Estimates, from a fitted model

ML-estimated band gap E_g [eV]
Au0.15Nb0.1485Ag0.0015Se0.7: 0.83
SrScAgS3 (Cmcm): 2.30
Ca2ZnTeO6: 4.27
RbBa2Cr2F11: 4.18
K2.8Li0.2Sb: 1.13
K2NaScI6: 2.79
Cu2CaSn0.8Ge0.2S4: 1.95
LiLaS2: 3.08
Fe0.85Sn0.15Cl3: 2.29
BaP2N4: 4.86
Ta2SO6: 3.40
Sb2Se0.75S2.25: 1.47
Zn3SbN: 0.54
CaScFe0.04Al0.96SiO6: 4.97
Cs2SnBr2.88Cl3.12: 3.56
Rb4CuSb2Cl12: 1.31
K3Bi0.64As1.36Br9: 2.35
BaGd2FeS5: 1.09
K0.8Cs0.2Zr2P3O12: 5.64
Mg2ZrHg3Se2Br10: 2.41
Ca(OH)I: 5.28
RbNi2Al0.7Gd0.3Cl2O3: 3.32
In0.44Ga0.56N: 1.94
Rb2Mo3I4O20: 2.99
I2BeBr4: 1.91
Mg9GaFeO12: 3.82
Li3CaMnP3 (R-3): 0.93
Ca2PbO2: 1.52
Cu1.6Ni6.4Ga10B12O41: 3.31
Tl3V0.8Nb0.2Se4: 1.36
BaCs0.4Li1.6SnS4: 3.09
Nd3WBr3O6: 3.34